Estimated by a model fitted to DFT

ML-predicted DFT-HSE06 predicts that a complex of the K interstitial and the N vacancy (K_i–V_N) in wurtzite aluminum nitride has a binding energy of the complex (V_N^0 + K_i^+ -> (V_N–K_i)^+, energy released on pairing) of 1.02 eV.